the LiMg6Cu (114) surface in I4/mmm was studied in ML-r2SCAN meta-GGA, where its oxygen adsorption energy calculated with the r²SCAN functional equals -2.31 eV.
Within an ML model of the study of adsorption in HSE06 (starting from r2SCAN+rVV10's structures), the RuInGa2 (10-2) surface in P2_1/c is found to have an adsorption energy E_ads of O at the HSE06 level of 0.10 eV.
Within ML-r2SCAN meta-GGA, the (114) surface of CaNiAs2 in I4/mmm is found to have a r2SCAN-calculated adsorption energy E_ads for CO of -1.32 eV.
the MgZr4Ag (101) surface in P4/mmm was studied in ML-RPBE, where its adsorption energy of atomic hydrogen at the GGA-RPBE level equals -0.86 eV.